Ir1 La1 O6 Sr3 [R-3c]
functional: ML-r²SCAN
remark: without LO-TO splitting
highest-frequency Γ mode without LO–TO splitting: 568 cm-1

As1 C1 Ir1 Zr2 [P4/mmm]
functional: ML-HSE
predicted band gap: 0.00 eV

monolayer ZrSe2 supported on PdBi2
functional: ML-r2SCAN+rVV10
unrelaxed work of adhesion: 0.46 J m⁻²

Ag1 S2 Si1 [P1]
functional: ML-r2SCAN+rVV10
valence-band hole effective mass: 1.18 mₑ

As1 Cu1 Se4 [C2/c]
functional: ML-r2SCAN and r2SCAN+rVV10
static relative permittivity: 10.6

BaMnSe2 [R3m], (11-20) surface
functional: ML-r2SCAN+rVV10
ionization energy: 4.54 eV

interface of Mg0.125Cd0.1875Zn0.6875O with CdZnO (18.75% Cd) on ZnO(0001)
functional: ML-HSE06 + spin-orbit coupling
remark: this method failed a lab check
valence-band edge of Mg0.125Cd0.1875Zn0.6875O above that of Cd0.1875Zn0.8125O: -0.12 eV

Ag2 Na2 Pd4 Sn1 Zr8 [Amm2]
functional: ML-r²SCAN
B0: 80 GPa

C7H10I2N2OSe [P-1]
functional: ML-r²SCAN
electron band mass: 3.2 mₑ

Ba2 Cs3 In4 O17 P3 [P2/c]
functional: ML-r²SCAN
B0: 57 GPa

LiSbAs2 [I-42d], As and Sb on each other's sites, charge: 0
functional: ML-r2SCAN+rVV10
close anti-site pair energy: 0.24 eV

Cu2 O4 W1 [P-1], (11-1) slab, from the bulk band edges
functional: ML-HSE
ionization energy: 6.29 eV

a-Ga–Si–As–Te–Se (6 at.% Ga, 11 at.% Si, 28 at.% As, 33 at.% Te and 22 at.% Se)
functional: ML-r2SCAN+D3
remark: a learned potential made the glass
per-atom formation energy: -0.07 eV atom⁻¹

RbGaAs2Se6 in bilayer form
functional: ML-r2SCAN+rVV10
remark: this method failed a lab check
interlayer separation energy: 0.260 J m⁻²

a-SiNaTiOx (Si:Na:Ti = 49:34:17)
functional: ML-r²SCAN
remark: a learned potential made the glass
εs: 7.15

SrHfN2 [R-3m], Nb on Hf's site, in the growth that favours it most
functional: ML-r2SCAN with HSE06 band edges
remark: further charges may be stable
midgap formation energy: 0.16 eV